Estimates for ideal, clean interfaces

CuAu (101) (P4/mmm) with a ZrGe2 (001) (Cmcm) overlayer by surrogate r²SCAN+rVV10 => work of separation per unit area 2.11 J m⁻²
PtO2 (010) (Pnnm) with a CuInTe2 (110) (I-42d) overlayer by surrogate r²SCAN+rVV10 => work of separation per unit area 1.44 J m⁻²
MnPt (001) (P4/mmm) with a LaCd (110) (Pm-3m) overlayer by surrogate r²SCAN+rVV10 => work of separation per unit area 2.81 J m⁻²
Ca(001) on Li3PO4(010) (lithiophosphate structure) by surrogate r²SCAN+rVV10 (remark: this method failed a lab check: a work of adhesion's change between two substrates) => interface separation energy 0.56 J m⁻²
TaN (100) (Fm-3m) with a Ni3Se2 (10-11) (R32) overlayer by surrogate r²SCAN+rVV10 => work of separation per unit area 1.47 J m⁻²
interface between Ca (111) and baddeleyite-type HfO2 (001) by surrogate r²SCAN+rVV10 (remark: this method failed a lab check: a work of adhesion's change between two substrates) => interface separation energy 1.75 J m⁻²
C2/m Nb6C5(110) on R-3m SrSn2As2(0001) by surrogate r²SCAN+rVV10 => work of separation per unit area 1.8 J m⁻²
NiFe2O4 (100) (Imma) [spinel (110)] with a GaSb (110) (F-43m) overlayer by surrogate r²SCAN+rVV10 => work of separation per unit area 1.48 J m⁻²
NdMg2 (100) (Fd-3m) with a PrMg2 (100) (Fd-3m) overlayer by surrogate r²SCAN+rVV10 => work of separation per unit area 2.26 J m⁻²
interface between Ru (0001) and TiB (101) by surrogate r²SCAN+rVV10 (remark: this method has passed no lab check, and failed one on pairs that react) => interface separation energy 4.64 J m⁻²
Au (111) (Fm-3m) with a TiIr3 (110) (Pm-3m) overlayer by surrogate r²SCAN+rVV10 => work of separation per unit area 3.23 J m⁻²
SrSi6N8 (100) (Imm2) with a Ta2Se (001) (P4/nmm) overlayer by surrogate r²SCAN+rVV10 (remark: this method failed a lab check: work of separation) => work of separation per unit area 0.66 J m⁻²
F-43m BeTe(110) on F-43m LiZnN(110) by surrogate r²SCAN+rVV10 => work of separation per unit area 0.93 J m⁻²
I41/amd WB(001) on R-3m CuCrO2(1-102) by surrogate r²SCAN+rVV10 (remark: this method failed a lab check: work of separation) => work of separation per unit area 2.18 J m⁻²
BiGaO3 (001) (Pcca) with a NdSe (100) (Fm-3m) overlayer by surrogate r²SCAN+rVV10 (remark: this method failed a lab check: work of separation) => work of separation per unit area 1.4 J m⁻²
P63/mmc Ti2InN(0001) on I4/mcm Ir3Si(101) by surrogate r²SCAN+rVV10 => work of separation per unit area 6.33 J m⁻²
I4/mmm NbPd3(001) on Fd-3m Pd13Te3(100) by surrogate r²SCAN+rVV10 => work of separation per unit area 4.29 J m⁻²
ThGe (100) (Fm-3m) with a ScPd3 (100) (Pm-3m) overlayer by surrogate r²SCAN+rVV10 => work of separation per unit area 2.98 J m⁻²
LaSn3 (100) (Pm-3m) with a TiSi (210) (Pnma) overlayer by surrogate r²SCAN+rVV10 => work of separation per unit area 1.84 J m⁻²
BN (110) (F-43m) with a Ti3B4 (001) (Immm) overlayer by surrogate r²SCAN+rVV10 (remark: this method failed a lab check: work of separation) => work of separation per unit area 2.45 J m⁻²
F-43m ScPdSb(110) on I4/mmm Ca4Sb2O(001) by surrogate r²SCAN+rVV10 => work of separation per unit area 0.94 J m⁻²
MgAl2C2 (0001) (P-3m1) with an Ir (111) (Fm-3m) overlayer by surrogate r²SCAN+rVV10 (remark: this method failed a lab check: work of separation) => work of separation per unit area 3.1 J m⁻²
Cu3TaTe4 (100) (P-43m) with a KN3 (001) (I4/mcm) overlayer by surrogate r²SCAN+rVV10 => work of separation per unit area 0.41 J m⁻²
YAlO3 (001) (Pnma) with a LaRh2 (110) (Fd-3m) overlayer by surrogate r²SCAN+rVV10 (remark: this method failed a lab check: work of separation) => work of separation per unit area 1.66 J m⁻²